Neural-network predictions for materials that may not exist (not first-principles results).

Calculations on the InAs/In$_{0.75}$Al$_{0.25}$As$_{0.75}$P$_{0.25}$ heterojunction, (001) orientation, at the in-plane lattice constant of InP with ML-HSE06 with spin–orbit coupling (remark: this method failed a lab check) yield a ΔE$_{v}$ (first layer relative to the second layer) of 0.34 eV. With ML-r2SCAN+rVV10, we obtain for orthorhombic HgAg$_{2}$SiS$_{2}$Ge$_{2}$ (Fmm2, #42) an electron effective mass of 0.204 m0.